# Properties predicted by machine learning for materials that may not exist

- Ca2Pt2Ge2B (No. 87): ML-r2SCAN minimum unscreened ħω_p over polarizations 2.3 eV